Sr7Ti(BO3)6 (R-3) by ML-r2SCAN -> reflectance R (hν < Eg) 0.08
SrCN2 (strontium cyanamide) (P-4m2) by ML-HSE06 -> reflectance R (hν < Eg) 0.07
Ca2Ti3O8 (P6_3mc) by ML-r2SCAN -> reflectance R (hν < Eg) 0.13
ordered Ga0.875Al0.125N (F-43m) by ML-r2SCAN -> reflectance R (hν < Eg) 0.16
PbCd2HfO6 (R3) by ML-HSE06 -> reflectance R (hν < Eg) 0.14
Rb7ScGe2F18 (R3) by ML-HSE06 -> reflectance R (hν < Eg) 0.029
Ba4MgHgSb2As2 (P2_1/m) by ML-r²SCAN and r²SCAN+rVV10 -> reflectance R (hν < Eg) 0.26
AlOF (aluminium oxyfluoride) (Pmmn) by ML-r²SCAN and r²SCAN+rVV10 -> reflectance R (hν < Eg) 0.048
Tl2Cu2TiS4 (P42/mcm) by ML-HSE06 -> reflectance R (hν < Eg) 0.21
BaLa2Y2O7 (P2_1) by ML-r2SCAN -> reflectance R (hν < Eg) 0.11
CaTiGe2O6 (P2_1/c) by ML-HSE06 -> reflectance R (hν < Eg) 0.11
β1-potassium hexafluorouranate(IV) by ML-r²SCAN+U and HSE06 -> reflectance R (hν < Eg) 0.043
CuNi4O8 (C2) by ML-HSE06 -> reflectance R (hν < Eg) 0.24
Ta2Pd3Se8 (P-4m2) by ML-r2SCAN -> reflectance R (hν < Eg) 0.30
ZnPdO3 (R-3) by ML-HSE06 -> reflectance R (hν < Eg) 0.20
Na3Li2Y5Si10O30 (Imma) by ML-r2SCAN -> reflectance R (hν < Eg) 0.061